Estimated by a model fitted to DFT

Compound, Functional, Interface separation energy [J/m^2]
Fm-3m Al(100) on I4/mmm La2BiO2(101), ML-r²SCAN+rVV10, 1.16
PtSb(101̄1)/Nb(110) stack, ML-r²SCAN+rVV10, 3.34